# Properties predicted by machine learning

When glassy 68.4ZnO·19.7Al2O3·11.8B2O3 is calculated with ML-r²SCAN (remark: a learned potential made the glass), the static relative permittivity is 9.4.
We ran ML-HSE06 with spin–orbit coupling on Mg0.125Cd0.0625Zn0.8125O/Mg0.375Cd0.0625Zn0.5625O on In0.0625Ga0.9375N(0001) (remark: this method failed a lab check) and found that its electron barrier from the first layer into the second layer is 0.33 eV.
When the (10-10) surface of LuSc15In32O72 (P3) is calculated with ML-r²SCAN, the IP is 5.98 eV.
When CaBe(PO4)F (P21/c) is calculated with ML-r²SCAN (remark: without LO-TO splitting), the ω_max(Γ) is 1183 cm⁻¹.
When VNi2 on ZnO(000-1) is calculated with ML-r2SCAN with HSE06 band edges (remark: this method failed a lab check), the electron injection barrier is 0.14 eV.
We ran ML-r2SCAN+rVV10 with HSE06 band edges on the rhombohedral Ba3Nb2O8(01-12)/cubic CsPbCl3(100) heterointerface and found that its hole barrier from the film into the substrate is -2.48 eV.
We ran ML-r2SCAN+rVV10 with HSE06 band edges on Tl(0001) in contact with Ta3N5(011) and found that its electron injection barrier is 0.00 eV.
When Li15ZrNb3SO17 (P-31c) is calculated with ML-r2SCAN+D4, the bulk modulus B is 97 GPa.
We ran ML-r²SCAN on the (01-11) facet of VMnB4 (P-3m1) and found that its workfunction is 4.73 eV.
We ran ML-r²SCAN on InSi2SnN4 (P2) and found that its average linear thermal expansivity at T = 300 K is 5.6 ppm/K.
When Cs2LiPaO4 (P2/m) is calculated with ML-HSE06, the estimated band gap Eg is 4.29 eV.
When a MoPt2Si3/Ge(100) Schottky junction is calculated with ML-r²SCAN, the γ_int is 0.74 J/m^2.